Surrogate-model predictions

Formula & Method & Remark & W_sep [J m⁻²] \\
\hline
P-6m2 WN(10-12) on Pm-3m NbIr3(100) & ML-r²SCAN+rVV10 & - & 6.4 \\
TaGe2(10-11)/Ta(110) stack & ML-r²SCAN+rVV10 & - & 3.93 \\
P63/mmc PtSb(10-11) on I4/mmm Bi2O2Te(101) & ML-r²SCAN+rVV10 & this method failed a lab check: work of separation & 1.34 \\
NbSe2(0001)/Li(110) stack & ML-r²SCAN+rVV10 & - & 2.24 \\
hexagonal Co(0001)/Ga4GeO8(20-1) stack & ML-r²SCAN+rVV10 & this method failed a lab check: work of separation & 0.65 \\
Zr2Si(101)/MoC(10-10) stack & ML-r²SCAN+rVV10 & - & 3.91 \\
ferroelectric orthorhombic HfO2(100)/CaMoO4(001) stack & ML-r²SCAN+rVV10 & - & 2.3 \\
Fm-3m Ir(110) on R-3m SnSb2Te4(0001) & ML-r²SCAN+rVV10 & this method failed a lab check: work of separation & 2.39 \\